ML-DFT-HSE06 gives the (100) surface of ordered PbSe₀.₅S₀.₅ in #11 (from the bulk band edges) an ionization energy of 4.71 eV.
ML-r2SCAN+rVV10 gives the (001) surface of C₁₂H₈I₂N₄Ni in #14 (from the bulk band edges) an ionization energy of 5.82 eV.
ML-DFT-r2SCAN gives the (001) surface of magnesium molybdenum oxide (Mg₃MoO₃) in #63 (from the bulk band edges) an ionization energy of 3.23 eV.
ML-r2SCAN+rVV10 gives the (010) surface of BaSnS3 in P21/c (from the bulk band edges) an ionization energy of 5.94 eV.
ML-DFT-r2SCAN predicts that the (001) surface of intermetallic Nb₂Pt₂GaIn in #122 (from the bulk band edges) has an ionization energy of 4.76 eV.
ML-DFT-HSE06 predicts that the (211) surface of barium platinum oxide (Ba₂PtO₄) in #55 (from the bulk band edges) has an ionization energy of 4.12 eV.
ML-DFT-r2SCAN predicts that the (10-2) surface of LiZnTiVN4 in Pc (from the bulk band edges) has an ionization energy of 4.98 eV.
ML-DFT-r2SCAN gives the (0001) surface of KSc3Cr2O8(OH)6 in R-3m (from the bulk band edges) an ionization energy of 6.48 eV.
ML-DFT-r2SCAN predicts that the (110) surface of magnesium orthotitanate in #95 (from the bulk band edges) has an ionization energy of 6.52 eV.
ML-DFT-HSE06 predicts that the (010) surface of Al₃In₄Cu₃Te₄As₂ in #61 (from the bulk band edges) has an ionization energy of 4.51 eV.
ML-DFT-HSE06 gives the (111) surface of V2O5 in C2/c (from the bulk band edges) an ionization energy of 8.71 eV.
ML-DFT-HSE06 predicts that the (201) surface of silver rhodium oxide (AgRhO₂) in #9 (from the bulk band edges) has an ionization energy of 5.97 eV.
ML-DFT-HSE06 gives the (010) surface of BeGeSbP in Cc (from the bulk band edges) an ionization energy of 5.04 eV.
ML-DFT-r2SCAN predicts that the (001) surface of Ba₂NbSbO₆ in #59 (from the bulk band edges) has an ionization energy of 4.02 eV.
ML-DFT-HSE06 predicts that the (111) surface of sodium ytterbium fluoride (NaYb₂F₇) in #35 (from the bulk band edges) has an ionization energy of 9.42 eV.
ML-DFT-HSE06 gives the (100) surface of rubidium tungstate in #62 (from the bulk band edges) an ionization energy of 6.75 eV.
ML-r2SCAN+rVV10 predicts that the (100) surface of CsOCN in Pnma (from the bulk band edges) has an ionization energy of 5.75 eV.
ML-r2SCAN+rVV10 gives the (100) surface of cesium bismuth sulfide (CsBiS₂) in #15 (from the bulk band edges) an ionization energy of 4.68 eV.
ML-DFT-r2SCAN predicts that the (110) surface of Ba5Ti2N6 in C2/c (from the bulk band edges) has an ionization energy of 2.09 eV.
ML-DFT-r2SCAN gives the (110) surface of titanium ruthenium oxide (Ti₄RuO₁₀) in #136 (from the bulk band edges) an ionization energy of 6.47 eV.
ML-r2SCAN+rVV10 predicts that the (130) surface of Zn₂AlPSe₂ in #36 (from the bulk band edges) has an ionization energy of 5.93 eV.
ML-DFT-HSE06 predicts that the (110) surface of Ag₂SrSiSe₄ in #31 (from the bulk band edges) has an ionization energy of 5.16 eV.
ML-DFT-r2SCAN predicts that the (010) surface of Bi₂Si₂O₇ in #11 (from the bulk band edges) has an ionization energy of 6.15 eV.
ML-r2SCAN+rVV10 gives the (001) surface of Rb4Tl2VPO8 in Fddd (from the bulk band edges) an ionization energy of 4.09 eV.